According to ML-r2SCAN, Li2SeO4 (space group Pnma) has a phonon contribution to the Helmholtz free energy (T = 1000 K) of -193 meV per atom. According to ML-r2SCAN, SrAu11Sn (space group No. 12) has a reflectance at 633 nm of 72.0 %.